A fitted model's guesses for possibly hypothetical materials (not simulated directly)

rhombohedral CrMg₂Sc₃S₈ (R3̄m)
functional: ML-DFT (r2SCAN)
ΔE to next VB (same spin): 0.009 eV

triclinic Pt₆BaSi₄ (P1)
functional: ML-DFT (r2SCAN)
ρ0λ along the best axis: 23.3 ×10⁻¹⁶ Ω m²

Ni2Ru (Cmc21)
functional: ML-DFT (r2SCAN)
reflectance at the local minimum of the reflection spectrum: 68.2 %

FeGaP (P213)
functional: ML-r2SCANh
net magnetic moment μ: 0.000 Bohr magnetons per atom

hexagonal Al₃Pd₂NiPr₃ (P6̄2m)
functional: ML-DFT (r2SCAN)
Pugh's ratio B/G: 2.72

orthorhombic Ag₂Ni₃HAs₃O₁₂ (Ima2)
functional: ML-r2SCAN+U shifted to the HSE06 gap
estimated optical absorption onset relative to Eg: 0.934 eV

rhombohedral Nb₄PbO₁₁ (R32)
functional: ML-DFT (r2SCAN)
modulus of elasticity: 105 GPa

orthorhombic Cu₂Yb₂O₅ (Pna2₁)
functional: ML-r2SCAN shifted to the HSE06 gap
refractive index n (λ = 589 nm): 2.10